Estimates, from a fitted model

# ML-estimated fundamental gap [eV]; ML-estimated melting point [kelvins]
CdCl0.2I1.8 3.48 742
SiS1.59O0.41 4.51 1143
Cs5AsCl2 1.35 829
Mg12As4Se13 2.29 1331
cadmium aluminum indium sulfide CdAl1.94In0.06S4 3.83 1474
aluminum gallium oxide Al1.96Ga0.04O3 8.54 2131
BaCu2SiS4 3.16 1330
KGd(TeO4)2 (C2/c) 3.29 1426